Surrogate-model predictions

| Compound | Functional | Remark | Work of separation W_sep [J/m2] |
|---|---|---|---|
| B2 NdHg(110) on a rhombohedral perovskite LaCuO3(10-14) substrate | ML-estimated r2SCAN+rVV10 | - | 4.6 |
| tetragonal Ni3P(101) on a trigonal Se(10-10) substrate | ML-estimated r2SCAN+rVV10 | this method failed a lab check: work of separation | 2.1 |
| Fm-3m Cu(100) on P-6m2 ZrTe(10-11) | ML-estimated r2SCAN+rVV10 | - | 2.5 |
| cubic ErSb(100) on a tetragonal MoB(001) substrate | ML-estimated r2SCAN+rVV10 | - | 2.1 |
| tetragonal Na2HgO2(110) on a MgAgAs-type HoAuSn(110) substrate | ML-estimated r2SCAN+rVV10 | - | 1.4 |
| Pm-3m NiAl(110) on Imma Zn2SnO4(010) [spinel (110)] | ML-estimated r2SCAN+rVV10 | this method failed a lab check: work of separation | 2.5 |
| hexagonal HfB2(10-11) on an orthorhombic MgB4(100) substrate | ML-estimated r2SCAN+rVV10 | this method failed a lab check: work of separation | 2.3 |
| P4/mmm FePd(101) on P-3m1 Mg3Sb2(10-11) | ML-estimated r2SCAN+rVV10 | this method failed a lab check: work of separation | 1.5 |
| cubic FeNi3(110) on a hexagonal NiAs(10-10) substrate | ML-estimated r2SCAN+rVV10 | - | 3.5 |
| Fm-3m Th(110) on R-3c Ni3C(01-12) | ML-estimated r2SCAN+rVV10 | - | 3.8 |
| monoclinic Pt3Si(11-1) on a face-centered cubic Al(111) substrate | ML-estimated r2SCAN+rVV10 | - | 3.7 |
| tetragonal Cr5B3(112) on a trigonal Mg3Nb6O11(10-10) substrate | ML-estimated r2SCAN+rVV10 | this method failed a lab check: work of separation | 2.9 |